ML estimates for possibly hypothetical materials:

| compound | symmetry | case | functional | remark | result |
|---|---|---|---|---|---|
| Ca$_{3}$Ta$_{2}$O$_{8}$ | I4$_{1}$/a, #88 | Cl substitutional on O | ML-DD-RSH-CAM | further charges may be stable | (+1/0) thermodynamic transition level above the valence band edge 5.55 eV |
| La$_{2}$CuPdO$_{6}$ | P2$_{1}$/c, #14 | - | ML-DFT-r2SCAN | - | bulk modulus B$_{0}$ 157 GPa |
| film of SrTa$_{2}$O$_{6}$(100) on PdS$_{2}$(001) | - | - | ML-r2SCAN+rVV10 | this method failed a lab check | ideal work of separation (W$_{sep}$) 0.44 J m-2 |
| TbRbTe2 | R-3m, no. 166 | - | ML-DFT-HSE06 | - | clamped-ion dielectric permittivity ε(∞) 5.69 |
| Sc$_{5}$Bi$_{3}$ | P6$_{3}$/mcm, #193 | - | ML-r2SCAN+rVV10 | - | bulk modulus B$_{0}$ 73 GPa |
| Ac$_{2}$Be$_{2}$O$_{5}$ | C2/c, #15 | - | ML-DFT-HSE06 | - | predicted energy gap 5.89 eV |
| junction between BaTiO$_{3}$ and SrSn$_{0.5}$Hf$_{0.5}$O$_{3}$ (substrate: SrTiO$_{3}$(001)) | - | - | an ML model of a dielectric-dependent hybrid with spin–orbit coupling | this method failed a lab check | valence band discontinuity ΔE$_{v}$ (positive if higher in BaTiO$_{3}$) 1.08 eV |
| K$_{2}$Fe(SeO$_{3}$)$_{2}$ | R-3m, #166 | - | ML-DFT-r2SCAN | - | hole effective mass 21.0 m₀ |
| amorphous As$_{66}$Te$_{18}$Se$_{16}$ | - | - | an ML model of a learned potential | - | mass per unit volume 4.78 g cm⁻³ |
| amorphous SiO$_{2}$/HfO$_{2}$ with a mixed-oxide dipole layer (75% Sn, 25% U) | - | - | ML-DFT-r2SCAN | a learned potential made the glass; this method failed a lab check; the HfO2 is largely crystalline | ΔV$_{T}$ -0.071 V |
| Ni$_{2}$In$_{3}$ in contact with Ga$_{2}$AsSb(001) | - | - | ML-r2SCAN with HSE06 band edges | this method failed a lab check | electron barrier height 0.15 eV |
| PtSe$_{2}$(0001)/SnF$_{4}$(001) interface | - | - | ML-r2SCAN+rVV10 with HSE06 band edges | this method failed a lab check | electron barrier height 0.01 eV |
| Ti2Rh3Sn | P-3m1 | - | ML-DFT-r2SCAN | - | predicted energy gap 0.00 eV |
| H$_{23}$C$_{21}$SBrO$_{11}$ | C2/m, #12 | - | ML-DFT-r2SCAN | - | formation enthalpy -0.38 eV per atom |
| Hf$_{2}$O$_{3}$Se | P4/nmm, #129 | - | ML-DFT-HSE06 | - | predicted energy gap 2.69 eV |
| amorphous Si35Ag16S49 | - | - | ML-r2SCAN with HSE06's shift | a learned potential made the glass; this method failed a lab check | predicted Tauc band gap 2.01 eV |
| LaMgV | Amm2, #38 | - | ML-DFT-r2SCAN | - | shear modulus G 21.3 GPa |
| film of TiTc(110) on hexagonal ZnS(10-10) [4H polytype] | - | - | ML-r2SCAN+rVV10 | this method failed a lab check | ideal work of separation (W$_{sep}$) 2.13 J m-2 |
| Mg$_{2}$CdTe$_{3}$ | Cc, #9 | - | ML-r2SCAN+rVV10 | - | lattice contribution to the thermal conductivity at 300 K (directional average, single isotope per element, r2SCAN + BTE) 4.7 W/m-K |
| amorphous 79.8SnO$_{2}$·13.8GeO$_{2}$·6.4In$_{2}$O$_{3}$ | - | - | ML-DFT-r2SCAN | a learned potential made the glass | static dielectric constant 14.2 |
| MnAl | Pmma, #51 | (001) facet | ML-BEEF-vdW, on RPBE's structures | - | O adsorption energy (BEEF-vdW) -1.29 eV |
| NaScO$_{2}$ | R-3m, #166 | at 300 K | ML-DFT-r2SCAN | - | lattice thermal conductivity without isotope scattering 12.6 W/m-K |
| Na$_{3}$NiRh$_{3}$O$_{8}$ | R-3m, #166 | - | ML-r2SCAN+U | - | bulk modulus B$_{0}$ 112 GPa |
| amorphous SiYAlZrON (21.6 at.% Si, 7.4 at.% Y, 4.5 at.% Al, 3.7 at.% Zr, 51.5 at.% O and 11.3 at.% N) | - | - | ML-DFT-r2SCAN | a learned potential made the glass | static dielectric constant 9.5 |
| SbScMo2O8 | P-3m1, no. 164 | - | ML-DFT-r2SCAN | - | CBM effective mass 1.95 m₀ |
| LaSi$_{2}$ in contact with BeTe(110) | - | - | ML-DFT-r2SCAN | - | γ$_{int}$ -0.42 J m-2 |
| CaTeO4 | P2/c | - | ML-DFT-r2SCAN | - | clamped-ion dielectric permittivity ε(∞) 3.54 |
| junction between PbSnO$_{3}$ and BiSc$_{0.75}$Al$_{0.25}$O$_{3}$ (substrate: SrTiO$_{3}$(001)) | - | - | an ML model of a dielectric-dependent hybrid with spin–orbit coupling | this method failed a lab check | conduction band discontinuity ΔE$_{c}$ (positive if higher in BiAl$_{0.25}$Sc$_{0.75}$O$_{3}$) 0.54 eV |
| CaBe3SiN4 | I41/a | Ca on Be's site | ML-r2SCAN with HSE06 band edges | further charges may be stable | (+1/0) thermodynamic transition level above the valence band edge 0.69 eV |
| Li10Se4S | R-3m | Co on Li's site | ML-r2SCAN+rVV10 with HSE06 band edges | further charges may be stable | (0/−1) thermodynamic transition level above the valence band edge 3.40 eV |
| amorphous 51.5Ta$_{2}$O$_{5}$·34.8TiO$_{2}$·13.6BaO | - | - | ML-r2SCAN with HSE06's shift | a learned potential made the glass; this method failed a lab check | predicted Tauc band gap 4.41 eV |
| LaAlCO | R-3m, #166 | - | ML-DFT-r2SCAN | - | clamped-ion permittivity ε$_{∞}$ computed with the r2SCAN functional 8.2 |